{"formula": "Ti4AgBe3", "sg": "R-3m", "case": "(02-21) surface", "xc": "ML-r²SCAN", "WF [eV]": 3.83}
{"formula": "single-layer MoTe₂/Ni (110)", "xc": "ML-r²SCAN+rVV10 with HSE06 band edges", "remark": "this method failed a lab check", "n-type Schottky barrier height [eV]": 0.68}